Al4 As2 O11 [P-1, No. 2]
functional: ML-r2SCANh
formation energy: -2.5 eV/atom